ML-r2SCAN+rVV10 predicts that a Rb2In2SiSe6(100) slab (I4/mcm) has a valence band maximum below the vacuum level of 5.82 eV.
ML-r2SCAN+rVV10 gives the (112) surface of Li2ZnTiO4 (Pc) a valence band maximum below the vacuum level of 6.24 eV.